Estimates, from a fitted model

Columns: ML-estimated static dielectric constant; ML-estimated high-frequency dielectric constant
Pr$_2$MgSnO$_6$ [P2$_1$/c, #14] 18.3 4.0
VSiPbO6 [P21/c] 15.8 4.3
Cd$_5$Nb$_2$Ta$_2$O$_{15}$ [P$\bar{3}$m1, #164] 40.2 4.9
Nb$_3$In$_{11}$O$_{24}$ 28.7 4.7
SrTi$_2$BaS$_6$ 78 10
Zn$_{0.14}$Fe$_2$Ni$_{0.86}$O$_4$ 15.0 5.4
Be$_{0.9}$Mg$_{0.1}$O 7.6 2.9
Li$_3$Ta$_{0.25}$Nb$_{0.75}$B$_{0.076}$O$_{4.115}$ 16.5 3.8
Be$_{0.7}$Mn$_{0.3}$F$_2$ [P4$_2$/mnm, #136] 5.2 1.8
Zn$_2$LuB$_5$S$_{11}$ 9.4 5.7
BaTi$_2$PbO$_6$ 327 5.8
Ba0.78Be0.22Te 11.6 5.9
LaZrTaO$_6$ 38.0 4.5
rhodium(III) bromide 6.4 6.1
HgSn(SiO$_3$)$_3$ 7.2 2.8
KHgAs$_3$O$_9$ 9.5 3.1